Machine-learning estimates, not calculations

{"formula": "hexagonal La2O3", "sg": "P-3m1", "case": "interstitial La next to interstitial O", "xc": "ML-hybrid DFT (HSE06)", "binding energy (positive if they attract) (between neutral defects) [eV]": 5.72}
{"formula": "Si", "case": "copper in an interstitial position adjacent to lithium in an interstitial position", "xc": "estimated hybrid DFT (HSE06)", "binding energy (positive if they attract) (Fermi level at the conduction band's bottom) [eV]": 0.41}
{"formula": "HfSiO4", "sg": "I41/amd", "case": "Sn on Hf's site next to interstitial H", "xc": "ML-estimated hybrid DFT (HSE06)", "binding energy (positive if they attract) (Sn_Hf(0) + H_i(+1) → Sn_Hf–H_i(+1)) [eV]": 0.11}
{"formula": "bixbyite In2O3", "sg": "Ia-3", "case": "vacancy-mediated nitrogen diffusion on the oxygen sublattice, charge state +3", "xc": "surrogate DFT (r2SCAN)", "migration barrier [eV]": 1.52}
{"formula": "wurtzite AlN", "sg": "P63mc", "case": "Li on Al's site next to a vacancy of Al", "xc": "ML-hybrid DFT (HSE06)", "remark": "shallow levels aren't counted", "transition level above valence band (-4/-5) [eV]": 3.8}
{"formula": "gallium nitride GaN", "case": "scandium-on-gallium substitution adjacent to a silicon-on-nitrogen substitution", "xc": "estimated hybrid DFT (HSE06)", "remark": "shallow levels aren't counted", "transition level above valence band (0/-1) [eV]": 1.7}
{"formula": "α-Al2O3", "sg": "R-3c", "case": "carbon-on-oxygen substitution adjacent to a tantalum-on-aluminum substitution", "xc": "ML-predicted hybrid DFT (HSE06)", "remark": "shallow levels aren't counted", "transition level above valence band (-1/-2) [eV]": 7.02}
{"formula": "Y2O3", "sg": "Ia-3", "case": "Co migration by the interstitial mechanism, bixbyite, charge +3", "xc": "ML-predicted DFT (r2SCAN)", "migration barrier [eV]": 1.79}
{"formula": "β-Ga2O3", "sg": "C2/m", "case": "diffusion of interstitial nitrogen, charge state -3", "xc": "ML-estimated DFT (r2SCAN)", "migration barrier [eV]": 1.52}
{"formula": "magnesium oxide MgO", "case": "arsenic-on-magnesium substitution adjacent to iron in an interstitial position", "xc": "estimated hybrid DFT (HSE06)", "binding energy (positive if they attract) (between neutral defects) [eV]": 1.84}
{"formula": "ordered Hf0.5Zr0.5O2", "sg": "Pc", "case": "magnesium-on-zirconium substitution adjacent to a sodium-on-hafnium substitution, an ordered alloy", "xc": "ML-predicted hybrid DFT (HSE06)", "binding energy (positive if they attract) (between neutral defects) [eV]": 1.41}
{"formula": "2H-MoS2", "sg": "P63/mmc", "case": "beryllium-on-molybdenum substitution adjacent to carbon in an interstitial position", "xc": "estimated hybrid DFT (HSE06)", "binding energy (positive if they attract) (Be_Mo(-1) + C_i(+1) → Be_Mo–C_i(0)) [eV]": 3.33}
{"formula": "α-quartz SiO2", "sg": "P3221", "case": "beryllium-on-silicon substitution adjacent to a carbon-on-silicon substitution", "xc": "surrogate hybrid DFT (HSE06)", "binding energy (positive if they attract) (Be_Si(0) + C_Si(+1) → Be_Si–C_Si(+1)) [eV]": 1.35}
{"formula": "HfO2", "sg": "Pca21", "case": "S on O's site next to interstitial Li", "xc": "ML-estimated hybrid DFT (HSE06)", "binding energy (positive if they attract) (S_O(-1) + Li_i(-1) → S_O–Li_i(-2)) [eV]": 0.52}
{"formula": "indium phosphide InP", "case": "carbon-on-indium substitution adjacent to a tin-on-indium substitution", "xc": "estimated hybrid DFT (HSE06)", "binding energy (positive if they attract) (between neutral defects) [eV]": 0.53}
{"formula": "Ge", "case": "beryllium in an interstitial position adjacent to iron in an interstitial position", "xc": "ML-predicted hybrid DFT (HSE06)", "binding energy (positive if they attract) (between neutral defects) [eV]": 0.66}